Surrogate-model predictions

- monoclinic HfO2 in P21/c, N on O's site next to interstitial Ni: estimated HSE06 hybrid DFT (remark: shallow levels aren't counted) (3+/2+) CTL above the VBM 1 eV
- CaF2 in Fm-3m, Sr on Ca's site next to interstitial F: ML-predicted HSE06 hybrid DFT (remark: shallow levels aren't counted) acceptor ionization energy (0/−) 2.01 eV
- baddeleyite (zirconium(IV) oxide), Re<sub>Zr</sub>–S<sub>O</sub> pair: ML-predicted HSE06 hybrid DFT (remark: shallow levels aren't counted) (3+/2+) CTL above the VBM 2.23 eV
- cubic diamond (carbon), Mg<sub>C</sub>–O<sub>i</sub> pair: estimated HSE06 hybrid DFT (remark: shallow levels aren't counted) (+/0) CTL above the VBM 1.21 eV
- wurtzite ZnO in P63mc, Ag on Zn's site next to Ca on Zn's site: ML-HSE06 hybrid DFT (remark: shallow levels aren't counted) (+/0) CTL above the VBM 0.24 eV
- rutile titanium(IV) oxide, v<sub>O</sub>–Fe<sub>i</sub> pair: ML-predicted HSE06 hybrid DFT (remark: shallow levels aren't counted) (4+/3+) CTL above the VBM 1.97 eV
- c-diindium trioxide, Ga<sub>In</sub>–Co<sub>i</sub> pair: ML-predicted HSE06 hybrid DFT (remark: shallow levels aren't counted) (2+/+) CTL above the VBM 2.03 eV
- zinc-blende ZnS in F-43m, no. 216, F<sub>S</sub>–W<sub>Zn</sub> pair: estimated HSE06 hybrid DFT (remark: shallow levels aren't counted) acceptor ionization energy (0/−) 2.5 eV
- zinc-blende gallium monoarsenide, Cl<sub>As</sub>–O<sub>As</sub> pair: ML-estimated HSE06 hybrid DFT (remark: shallow levels aren't counted) (+/0) CTL above the VBM 1.27 eV
- HfZrO4 in Pc, Lu on Hf's site next to W on Hf's site, an ordered alloy: ML-predicted HSE06 hybrid DFT (remark: shallow levels aren't counted) acceptor ionization energy (0/−) 3.65 eV
- cubic BAs in F-43m, Ni on B's site next to interstitial H: surrogate HSE06 hybrid DFT (remark: shallow levels aren't counted) (+/0) CTL above the VBM 0.06 eV
- wurtzite AlN in P63mc, As on N's site next to interstitial H: ML-predicted HSE06 hybrid DFT (remark: shallow levels aren't counted) (+/−) CTL above the VBM 3.37 eV
- hexagonal La2O3 in P-3m1, Ge on La's site next to Mo on La's site: ML-predicted HSE06 hybrid DFT (remark: shallow levels aren't counted) (2+/0) CTL above the VBM 3.3 eV
- hexagonal BN, C on N's site next to Zn on B's site: surrogate HSE06 hybrid DFT (remark: shallow levels aren't counted) acceptor ionization energy (0/−) 2.27 eV
- diamond cubic elemental silicon, Co<sub>i</sub>–Cu<sub>i</sub> pair: surrogate HSE06 hybrid DFT (remark: shallow levels aren't counted) (2+/+) CTL above the VBM 0.55 eV
- α-quartz germanium(IV) oxide, Br<sub>O</sub>–Fe<sub>i</sub> pair: estimated HSE06 hybrid DFT (remark: shallow levels aren't counted) (+/0) CTL above the VBM 5 eV